At the ML-r²SCAN level, Ga3Hf/zirconia (remark: a learned potential made the glass) shows an unrelaxed work of adhesion of 1.3 J/m2.

At the ML-r²SCAN level, Rb2ScPu3O12 (C2) (temperature: 300) shows an isotope-pure κ_ph at T = 300 K, averaged over directions (BTE, r2SCAN) of 1.8 W/m-K.

At the ML-r2SCAN+rVV10 level, a neutral Mg-site vacancy in MgGa2Te4 (I-4) (in the magnesium-rich limit) shows an E_f of 3.5 eV.

According to ML-r2SCAN with HSE06's shift, amorphous Al69Zr19Hf9Y3 oxynitride with 26% N (remark: a learned potential made the glass; this method failed a lab check) has an estimated Tauc optical gap of 4.1 eV.

At the ML-r²SCAN level, YEr35Co4As28S11 (C2) shows an incompressibility of 86 GPa.

According to ML-r2SCAN with HSE06 band edges, the Cd self-interstitial in ordered CdSe0.8S0.2 (P3m1) (remark: further charges may be stable) has a (+/0) donor level above the valence band of 1.5 eV.

At the ML-r2SCAN with HSE06 band edges level, a N atom occupying an O lattice site in Ag10Si4O13 (P-1) (remark: further charges may be stable) shows a (+/0) donor level above the valence band of 0.1 eV.

According to ML-HSE06, antisite Zn on the N sublattice in Sr12Ta3NbZn2N15 (Cmc21) (remark: further charges may be stable) has a (+/0) donor level above the valence band of 0.5 eV.

According to ML-r²SCAN, zinc oxide (0001) contacted by rhodium dioxide has an energy per unit interface area of 1.4 J/m2.

At the ML-r²SCAN level, a Ca6Pa9Cr2In3N26(3 1 -3) slab (Cm) shows a surface energy γ of 1.2 J/m2.

According to ML-r²SCAN, Ca4Fe8Si7Sn (Pnnm) has an α_V/3 at 300 K of 11 ppm/K.

According to ML-r2SCAN+rVV10, the zirconium carbide (100)/1L molybdenum diselenide junction has a rigid work of separation of 0.6 J/m2.